{"formula": "amorphous Al70Si17P13 oxide", "xc": "ML-r²SCAN", "remark": "a learned potential made the glass", "static dielectric constant": 6.61}
{"formula": "In0.25Ga0.75Sb/AlSb on In0.0625Ga0.9375Sb(110)", "xc": "ML-HSE06 with spin–orbit coupling", "remark": "this method failed a lab check", "CBM of AlSb relative to In0.25Ga0.75Sb [eV]": 0.54}
{"formula": "BaSnO3(110) (Pm-3m)/SrMoO4(001) (I4_1/a)", "xc": "ML-r²SCAN+rVV10 with HSE06 band edges", "VBM of BaSnO3 relative to SrMoO4 [eV]": 0.82}
{"formula": "La3Pd2Si3", "sg": "#63", "xc": "ML-r²SCAN", "predicted Eg [eV]": 0.00}
{"formula": "Ti3Pt2C", "sg": "P4132", "case": "(211) surface", "xc": "ML-r²SCAN", "electron work function [eV]": 3.83}
{"formula": "2L-Y2PtSe6", "xc": "ML-r²SCAN+rVV10", "remark": "this method failed a lab check", "ideal work of separation [J/m²]": 0.349}
{"formula": "SmY2Ta4C4N4", "sg": "#123", "xc": "ML-GGA-PBEsol", "rigidity modulus [GPa]": 165}
{"formula": "MgWO4", "sg": "#14", "case": "(1 1 -1) facet", "xc": "ML-r²SCAN", "E_surf [J/m²]": 0.77}